Crystal & Space group & Case & Functional & Remark & Result \\
\hline
Ge/Al0.25Ga0.75As0.625Sb0.375 on Si0.5Ge0.5(001) & - & - & ML-HSE06+SOC & this method failed a lab check & ΔE_c (Al0.25Ga0.75As0.625Sb0.375 relative to Ge) 0.10 eV \\
FrMnMo2O8 & C2/m, no. 12 & - & ML-r2SCAN+U & - & CBM effective mass 17.2 m_e \\
LiTlS2 & R-3m, no. 166 & - & ML-r²SCAN & without LO-TO splitting & highest phonon wavenumber at q = 0 (without LO–TO splitting) 293 cm^-1 \\
Li3Sc3Te2O12 & Ia-3d, no. 230 & - & ML-r²SCAN & - & r2SCAN-BTE orientationally averaged lattice thermal conductivity at 300 K in the isotopically pure limit 6.0 W/m-K \\
YGaCO & P63mc & (10-10) surface & ML-r²SCAN & - & VBM depth below vacuum 3.98 eV \\
AlxGa1−xAs (x = 0.125)/GaAs heterojunction grown on GaP0.9375Sb0.0625(001) & - & - & ML-HSE06+SOC & this method failed a lab check & ΔE_v (Al0.125Ga0.875As relative to GaAs) -0.07 eV \\
Cu2Sb–O-terminated diamond (100) interface & - & - & ML-r²SCAN & - & interface energy -1.20 J/m^2 \\
β-AlxIn1−xGaO3 (x = 0.5)/β-(AlxGa1−x)2O3 (x = 0.25) heterojunction grown on β-Al1.5In0.5O3(−201) & - & - & an ML model of a dielectric-dependent hybrid+SOC & this method failed a lab check & ΔE_c (β-Al0.5Ga1.5O3 relative to β-Al0.5In0.5GaO3) 0.20 eV \\
InxAl1−xAs (x = 0.4375)/In0.9375Ga0.0625As0.5P0.5 heterojunction grown on InP(110) & - & - & ML-HSE06+SOC & this method failed a lab check & ΔE_v (In0.4375Al0.5625As relative to In0.9375Ga0.0625As0.5P0.5) -0.16 eV \\
Pb (111) on top of NiSi (111) & - & - & ML-r2SCAN+rVV10 & this method failed a lab check & interfacial work of separation 1.50 J/m^2 \\
La7Cu6IrO21 & R-3, no. 148 & neutral Cu monovacancy, Cu-rich conditions & ML-r²SCAN & - & defect formation energy 2.45 eV \\
Li48La7YSb24 & P21/c, no. 14 & (11-2) surface & ML-r²SCAN & - & surface energy per unit area 0.60 J/m^2 \\
Hf6Co16Si7 & Fm-3m & - & ML-r²SCAN & - & Drude plasma energy ħΩ_p 1.56 eV \\
amorphous SiO2/HfO2 with a mixed-oxide dipole layer (75% Ta, 25% Be) & - & - & ML-r²SCAN & a learned potential made the glass; this method failed a lab check; the HfO2 is largely crystalline & threshold voltage shift -0.067 V \\
Ti5Zr2Ru8Au2As3 & R-3m & (10-11) surface & ML-r2SCAN+rVV10 & - & surface energy per unit area 2.24 J/m^2 \\
MgIn2ZrN4 & Pmn21, no. 31 & - & ML-r²SCAN & - & high-frequency dielectric constant 5.94 \\
BaMn3O4 & P-62c, no. 190 & - & ML-r²SCAN & - & rigidity modulus 43.5 GPa \\
GdGa & Pm-3m, no. 221 & - & ML-r²SCAN & - & compression modulus 67 GPa \\
amorphous Sb80Sr20 oxynitride with 36% N & - & - & an ML model of a learned potential & - & volumetric mass density 4.93 g/cm^3 \\
MoRu6In5 & Cmmm, no. 65 & - & ML-r²SCAN & - & estimated energy gap 0.00 eV \\
Ta3Ni on top of a-HfSiO4 & - & - & ML-r²SCAN & a learned potential made the glass & unrelaxed interfacial separation energy per unit area 2.08 J/m^2 \\
stack of two WSSe monolayers & - & - & ML-r2SCAN+rVV10 & this method failed a lab check & work of adhesion 0.353 J/m^2 \\
W2VN & P-6m2, no. 187 & (10-12) surface & ML-r²SCAN & - & surface energy per unit area 3.08 J/m^2 \\
Pt3Pb–Si (100) interface, with Se segregation & - & - & ML-r2SCAN with HSE06 band edges & this method failed a lab check & electron barrier height 0.48 eV \\